Ga2MgO4 (space group Pnma), neutral Mg vacancy, magnesium-rich environment by ML-r2SCAN meta-GGA -> energy of formation 8.24 eV
NbTi7N8 (space group Fm-3m), neutral Ti vacancy, titanium-rich environment by ML-r2SCAN meta-GGA -> energy of formation 2.42 eV
orthorhombic ScPrO3, neutral Pr vacancy, praseodymium-rich environment by ML-r2SCAN meta-GGA -> energy of formation 13.17 eV
Ti6Sr2O13 (space group C2/m), neutral Sr vacancy, strontium-rich environment by ML-r2SCAN meta-GGA -> energy of formation 3.50 eV
Fe2MnO5 (space group Cc), neutral Fe vacancy, iron-rich environment by ML-r2SCAN+U -> energy of formation 6.40 eV
In2BeSiO6 (space group C2), neutral O vacancy, oxygen-rich environment by ML-r2SCAN meta-GGA -> energy of formation 4.56 eV
KBMgRuO6 (space group I-4), neutral O vacancy, oxygen-rich environment by ML-r2SCAN meta-GGA -> energy of formation 0.72 eV
PtB (space group Cmcm), neutral B vacancy, boron-rich environment by ML-r2SCAN meta-GGA -> energy of formation 0.21 eV
Pd3Ir2Sn10Sr5 (space group P4/m), neutral Sr vacancy, strontium-rich environment by ML-r2SCAN meta-GGA -> energy of formation 2.90 eV
HgCo2Tb2 (space group C2/c), neutral Tb vacancy, terbium-rich environment by ML-r2SCAN meta-GGA -> energy of formation 2.75 eV
AlAg2Mg (space group Fm-3m), neutral Mg vacancy, magnesium-rich environment by ML-r2SCAN meta-GGA -> energy of formation 0.81 eV
NbLi3O4 (space group I213), neutral O vacancy, oxygen-rich environment by ML-r2SCAN meta-GGA -> energy of formation 6.34 eV
MnZrPb2O6 (space group I4mm), neutral O vacancy, oxygen-rich environment by ML-r2SCAN+U -> energy of formation 3.04 eV
InAsS (space group Pnma), neutral S vacancy, sulfur-rich environment by ML-r2SCAN meta-GGA -> energy of formation 2.16 eV
Au4Sr3Si4 (space group Immm), neutral Si vacancy, silicon-rich environment by ML-r2SCAN meta-GGA -> energy of formation 1.08 eV
Na3CuMo6Se8 (space group P-1), neutral Se vacancy, Se-rich by ML-r2SCAN meta-GGA -> energy of formation 3.13 eV
Zr13O11Cu2Pb13 (space group R3), neutral Zr vacancy, zirconium-rich environment by ML-r2SCAN meta-GGA -> energy of formation 1.31 eV
Na3Pd (space group Pnma), neutral Pd vacancy, Pd-rich by ML-r2SCAN meta-GGA -> energy of formation 0.46 eV
ZrCuAu (space group I4mm), neutral Zr vacancy, Zr-rich by ML-r2SCAN meta-GGA -> energy of formation 1.86 eV
Sn3Zn (space group I41/acd), neutral Sn vacancy, tin-rich environment by ML-r2SCAN meta-GGA -> energy of formation 0.61 eV
Zn2Ge5N8 (space group C2/c), neutral N vacancy, nitrogen-rich environment by ML-r2SCAN meta-GGA -> energy of formation 2.12 eV
AlZr4N3 (space group P63/mmc), neutral N vacancy, N-rich by ML-r2SCAN meta-GGA -> energy of formation 3.72 eV
Ga4Ag4Hf3 (space group Immm), neutral Ag vacancy, silver-rich environment by ML-r2SCAN meta-GGA -> energy of formation 0.70 eV
CrSc6O12 (space group R-3), neutral O vacancy, oxygen-rich environment by ML-r2SCAN+U -> energy of formation 0.96 eV
ordered In0.25Al0.75Y3N4 (space group I-43m), neutral N vacancy, nitrogen-rich environment by ML-r2SCAN meta-GGA -> energy of formation 2.33 eV
In4Ba5Te4S7 (space group Imm2), neutral In vacancy, indium-rich environment by ML-r2SCAN+rVV10 -> energy of formation 3.18 eV
AgCu3Ce4Te8 (space group P1), neutral Ag vacancy, Ag-rich by ML-r2SCAN+rVV10 -> energy of formation 0.07 eV
Cu3AuLa2 (space group Fmmm), neutral Cu vacancy, copper-rich environment by ML-r2SCAN meta-GGA -> energy of formation 0.50 eV
InTiZr2 (space group P4/mmm), neutral Zr vacancy, zirconium-rich environment by ML-r2SCAN meta-GGA -> energy of formation 2.10 eV
Ba3Ni2O5 (space group C2), neutral O vacancy, O-rich by ML-r2SCAN+U -> energy of formation 3.42 eV
SnIrSrH2 (space group P63/mmc), neutral Ir vacancy, iridium-rich environment by ML-r2SCAN meta-GGA -> energy of formation 1.01 eV
Ag7Mn2Rb3P7S21 (space group P-1), neutral S vacancy, sulfur-rich environment by ML-r2SCAN+rVV10 -> energy of formation 1.36 eV